# Estimates from a network trained on simulations (not calculations)

- SrPtZnPd (R3m): ML-DFT-r2SCAN elastic constant (C13) 40 GPa
- Zr2Rh3 (I4/mmm): ML-DFT-r2SCAN width of hyperbolic range 0.000 eV
- Nb4SiC2Te (P-6m2): ML-DFT-r2SCAN interband ε2 (0.75 eV) 46.7
- Zr3ScN4 (R-3m): ML-DFT-r2SCAN vibrational free energy (200 K) 55.4 meV/atom